Surrogate-model predictions

1. zinc-blende InP, N on the P site paired with Ni on the In site: ML-predicted HSE06 neutral complex dissociation energy 0.02 eV
2. zinc-blende SiC, one In atom in place of a host Si atom next to C on the Si sublattice: ML-predicted HSE06 complex binding energy with E_F at the conduction band's bottom 0.2 eV
3. tetragonal SrTiO3, substitutional Ga on the Sr site paired with one Lu atom in place of a host Ti atom at nearest-neighbour distance: surrogate HSE06 pair binding energy at total charge 0 0.19 eV
4. cubic GaAs, nearest-neighbor pair of substitutional tellurium on the arsenic sublattice and strontium at a gallium site: ML-predicted HSE06 binding energy with the Fermi level at mid-gap 0.43 eV
5. θ-Al2O3, single Cd atom replacing Al next to a vacancy left by a missing Al atom: ML-estimated HSE06 complex binding energy for total charge -3 -0.54 eV
6. α-quartz SiO2, 1NN complex of Cu at an interstitial site with an extra O atom between lattice sites: ML-predicted HSE06 reaction energy gain for Cu_i(+1) + O_i(0) → Cu_i–O_i(+1) 1.15 eV
7. MgO in Fm-3m, N_i interstitial beside indium replacing a magnesium atom: ML-HSE06 binding energy (positive if they attract) (In_Mg(+1) + N_i(-1) → In_Mg–N_i(0)) 0.61 eV
8. Si-I, extra, interstitial chromium atom beside phosphorus in place of one silicon atom: ML-HSE06 binding energy for E_F pinned at mid-gap -0.44 eV
9. cubic Y2O3, complex of Ga on the Y site and substitutional Zr on the Y sublattice: estimated HSE06 fixed-charge binding energy for Ga_Y(0) + Zr_Y(+1) → Ga_Y–Zr_Y(+1) 0.23 eV
10. wurtzite GaN in P63mc, nearest-neighbour configuration of a single As atom replacing N and an interstitial Cu atom: ML-estimated HSE06 binding energy (positive if they attract) (Fermi level at the conduction band's bottom) 0.54 eV
11. 2H-AlN, aluminum atom occupying a nitrogen site next to sulfur in place of one nitrogen atom: ML-HSE06 association energy for Al_N(-2) + S_N(+1) → Al_N–S_N(-1) 1.21 eV
12. zinc-blende ZnSe in F-43m, Sn_Zn-Zn_i complex: ML-estimated HSE06 energy gain upon Sn_Zn(0) + Zn_i(+2) → Sn_Zn–Zn_i(+2) 0.57 eV
13. HfZrO4 in Pc, C on the Hf site paired with interstitial Cu, an ordered alloy: ML-predicted HSE06 binding energy for E_F pinned at mid-gap 1.48 eV
14. sinoite (Si2N2O), nearest-neighbor pair of a Be atom at an interstitial site and a Mg_Si substitution: ML-HSE06 binding energy at E_F = the conduction band's bottom 0.32 eV
15. rhombohedral LaAlO3 in R-3c, Ga on Al's site next to Mg on La's site: ML-HSE06 neutral complex dissociation energy 0.11 eV
16. β-Si3N4, nearest-neighbour pair of the Si-on-N substitution and one Na atom in an interstitial position: ML-HSE06 binding energy for E_F pinned at the valence band's top -0.78 eV
17. monoclinic HfO2 in P21/c, nearest-neighbor pair of a K_i interstitial and Sr substituting for Hf: estimated HSE06 energy released by the reaction Sr_Hf(-2) + K_i(+1) → Sr_Hf–K_i(-1) 0.72 eV
18. zinc-blende GaSb, substitutional P on the Ga site next to the Mg_Ga substitutional defect: surrogate HSE06 complex binding energy for total charge -1 0.21 eV
19. zinc-blende CdTe, Li on the Cd sublattice in the first coordination shell of P on the Te sublattice: ML-predicted HSE06 binding energy in the neutral charge state 0.88 eV
20. zircon-type HfSiO₄, complex of a fluorine dopant on an oxygen site and vanadium in an interstitial position: ML-HSE06 hybrid DFT E_bind ((F(O)-vanadiumᵢ)⁴⁺ formed from F(O)⁺ + vanadiumᵢ³⁺, positive = bound) -1.16 eV
21. rutile SnO2, nearest-neighbour configuration of B occupying one Sn site and one In atom in place of a host Sn atom: ML-HSE06 binding energy (positive if they attract) (B_Sn(-1) + In_Sn(-1) → B_Sn–In_Sn(-2)) -0.12 eV
22. bulk hexagonal BN, Li on B's site next to interstitial O: ML-estimated HSE06 binding energy (positive if they attract) (Li_B(-2) + O_i(0) → Li_B–O_i(-2)) 1.53 eV
23. bulk 2H-MoS2, nearest-neighbor pair of Sb replacing a Mo atom and Ga substituting for Mo: estimated HSE06 complex binding energy, Ga_Mo(-1) + Sb_Mo(-1) → Ga_Mo–Sb_Mo(-2) -0.3 eV
24. anatase TiO2, interstitial N beside In at a Ti site: estimated HSE06 complex binding energy, In_Ti(-1) + N_i(+5) → In_Ti–N_i(+4) 0.7 eV